Surrogate-model predictions

{"compound": "α-calcium difluoride", "system": "interstitial nickel atom neighboring substitutional lithium on the calcium site (Ni(i)–Li(Ca))", "method": "estimated hybrid DFT (HSE06)", "binding energy for (Li(Ca)–Ni(i))^{+1} from Li(Ca)^{-1} + Ni(i)^{+2} (> 0 is attractive) [eV]": 1.79}
{"compound": "diamond-cubic Ge", "space_group": "Fd-3m", "system": "Mg on Ge's site next to S on Ge's site", "method": "surrogate hybrid DFT (HSE06)", "binding energy for (Mg(Ge)–S(Ge))^{0} from Mg(Ge)^{-2} + S(Ge)^{+2} (> 0 is attractive) [eV]": 1.97}